Estimates for ideal, clean interfaces

[ML-estimated r2SCAN+rVV10] Pnma Pt₂Ge₃(001)/Im3̄m Mo(110) interface: interface separation energy = 3.66 J m⁻²
[ML-estimated r2SCAN+rVV10] P6₃/mmc TaS₂(0001)/Fm3̄m LaTe(100) interface: interface separation energy = 1.84 J m⁻²
[ML-estimated r2SCAN+rVV10] Fm3̄m ScSe(100)/P2₁3 CoSi(100) interface: interface separation energy = 1.92 J m⁻²
[ML-estimated r2SCAN+rVV10] Pm-3m YAg(111) on Fm-3m YSb(100): interface separation energy = 1.53 J m⁻²
[ML-estimated r2SCAN+rVV10] P4/mmm TiAl(001)/P3̄m1 Zr₅Te₆(101̄1) interface: interface separation energy = 2.23 J m⁻²
[ML-estimated r2SCAN+rVV10] I4/mmm NbGa₃(001)/Fm3̄m Co(100) interface: interface separation energy = 3.56 J m⁻²
[ML-estimated r2SCAN+rVV10] Cmcm Pd3S(110) on Fm-3m ErSb(100): interface separation energy = 2.23 J m⁻²
[ML-estimated r2SCAN+rVV10] Pnma ThS₂(100)/Pm3̄m SrZrO₃(100) interface: interface separation energy = 0.54 J m⁻²
[ML-estimated r2SCAN+rVV10] Fm3̄m LaS(100)/Pnma PtSi(011) interface: interface separation energy = 1.97 J m⁻²
[ML-estimated r2SCAN+rVV10] Pm3̄m HoHg(110)/I4/mcm Cr₅B₃(001) interface: interface separation energy = 3.47 J m⁻²
[ML-estimated r2SCAN+rVV10] Pm3̄m NbIr₃(110)/Pm3̄m LaZn(100) interface: interface separation energy = 4.51 J m⁻²
[ML-estimated r2SCAN+rVV10] Fm3̄m VH₂(111)/Fm3̄m Pt(110) interface: interface separation energy = 3.38 J m⁻²
[ML-estimated r2SCAN+rVV10] Fm-3m Al(110) on I-42d CuInS2(101) (remark: this method failed a lab check: work of separation): interface separation energy = 1.1 J m⁻²
[ML-estimated r2SCAN+rVV10] Fd3̄m NdPt₂(100)/P4/nmm LiOH(001) interface (remark: this method failed a lab check: work of separation): interface separation energy = 0.91 J m⁻²
[ML-estimated r2SCAN+rVV10] P6̄2m Pt₂Ge(101̄0)/I4̄2d ZnSnP₂(110) interface (remark: this method failed a lab check: work of separation): interface separation energy = 2.01 J m⁻²
[ML-estimated r2SCAN+rVV10] Pb(001) deposited on Sn-terminated SrSnO₃(010) (remark: this method failed a lab check: a work of adhesion's change between two substrates): work of interfacial separation per unit area = 0.91 J m⁻²